Machine-learning estimates, not calculations

At the surrogate HSE06 level, the nearest-neighbour configuration of interstitial Cu and In at a site normally held by Ga in zinc-blende GaP (F-43m) shows a binding energy for all-neutral constituents of 0.08 eV. According to estimated HSE06, the Mn_Si-Sc_Si pair in β-Si3N4 (remark: shallow levels aren't counted) has a ε(+1/0) measured down from the conduction band edge of 5.61 eV. At the estimated HSE06 level, one Ti atom in place of a host Hf atom paired with an extra Cu atom between lattice sites at nearest-neighbour distance in monoclinic HfO2 (remark: shallow levels aren't counted) shows a thermodynamic -2/-3 level above the valence band of 5.66 eV. According to ML-r2SCAN, diffusing Pd interstitials carrying total charge +1 in monoclinic ZrO2 has an activation energy for migration of 2.83 eV.